Task: estimate the ML-r²SCAN+rVV10 result for bilayer Nb2S (remark: this method failed a lab check).
Answer: work of adhesion (W_ad) 0.554 J m⁻²

Task: estimate the ML-r²SCAN+rVV10 result for bilayer FeBr2 (remark: this method failed a lab check).
Answer: work of adhesion (W_ad) 0.214 J m⁻²

Q: What does ML-r²SCAN+rVV10 give for bilayer CrSbSe4 (remark: this method failed a lab check)?
A: The work of adhesion (W_ad) is 0.304 J m⁻².

Q: What does ML-r²SCAN+rVV10 give for bilayer MoCdTeO6 (remark: this method failed a lab check)?
A: The work of adhesion (W_ad) is 0.552 J m⁻².

Q: What does ML-r²SCAN+rVV10 give for bilayer Nb2NiSe6 (remark: this method failed a lab check)?
A: The work of adhesion (W_ad) is 0.347 J m⁻².

Q: What does ML-r²SCAN+rVV10 give for bilayer CuS2Cl (remark: this method failed a lab check)?
A: The work of adhesion (W_ad) is 0.273 J m⁻².

Task: estimate the ML-r²SCAN+rVV10 result for bilayer ONiTe2 (remark: this method failed a lab check).
Answer: work of adhesion (W_ad) 0.434 J m⁻²

Task: estimate the ML-r²SCAN+rVV10 result for bilayer Pt2TlS3 (remark: this method failed a lab check).
Answer: work of adhesion (W_ad) 0.486 J m⁻²

Task: estimate the ML-r²SCAN+rVV10 result for bilayer WSSe (remark: this method failed a lab check).
Answer: work of adhesion (W_ad) 0.353 J m⁻²

Q: What does ML-r²SCAN+rVV10 give for bilayer Sb2TeSe2 (remark: this method failed a lab check)?
A: The work of adhesion (W_ad) is 0.311 J m⁻².

Task: estimate the ML-r²SCAN+rVV10 result for bilayer SrY2O4 (remark: this method failed a lab check).
Answer: work of adhesion (W_ad) 0.391 J m⁻²

Q: What does ML-r²SCAN+rVV10 give for bilayer RbGa3H3O3 (remark: this method failed a lab check)?
A: The work of adhesion (W_ad) is 0.292 J m⁻².

Q: What does ML-r²SCAN+rVV10 give for bilayer TaBr2 (remark: this method failed a lab check)?
A: The work of adhesion (W_ad) is 0.244 J m⁻².

Task: estimate the ML-r²SCAN+rVV10 result for bilayer Ta3IrSe8 (remark: this method failed a lab check).
Answer: work of adhesion (W_ad) 0.342 J m⁻²

Q: What does ML-r²SCAN+rVV10 give for bilayer SnTa2Te4 (remark: this method failed a lab check)?
A: The work of adhesion (W_ad) is 0.352 J m⁻².

Task: estimate the ML-r²SCAN+rVV10 result for bilayer Sb2AsS2 (remark: this method failed a lab check).
Answer: work of adhesion (W_ad) 0.388 J m⁻²